Rough figures, taken from calculations and perturbed at random.

In this work, the migration barrier in the (0 0 1) plane for Ar migration by the interstitial mechanism in GaN (P63mc, wurtzite, charge 0) at the approximate HSE06 level is 1.33 eV.
Entry for Cl migration by the interstitial mechanism in WS2 (P63/mmc, bulk 2H, charge -1) (remark: r2SCAN's barrier changed by -0.32 eV from the smaller supercell to the larger, so it may not be converged in the cell's size): approximate HSE06 migration barrier in the (0 0 1) plane = 1.6 eV.
In the case of interstitial vanadium diffusion in InP (F-43m, zinc-blende, q=+3, unpaired electrons: 2) (remark: The program warned of excitonic_instability at the lowest form or on the highest hop, so an electronic state may not be the lowest), the migration energy (E_m) for three-dimensional transport from approximate HSE06 is about 1.0 eV.
When Beᵢ diffusion in ZrO₂ (P2₁/c, monoclinic, q=+2) is treated with approximate r2SCAN, the E_m along [0 0 1] is about 0.70 eV.
The approximate HSE06 number for the migration barrier in the (0 0 1) plane of Pdᵢ diffusion in MoS₂ (P6₃/mmc, bulk 2H, q=0) is about 0.64 eV.
Applied to Niᵢ diffusion in Y₂O₃ (Ia-3, bixbyite, q=+2, unpaired electrons: 2), approximate HSE06 gives the migration energy (E_m) for three-dimensional transport as about 1.39 eV.
